Approximate values from a learned model for materials that may not exist

With ML-r²SCAN, we obtain for Al3Mn5BaGe5 (space group P-1) a largest spin moment within a sphere of 3.3 μB.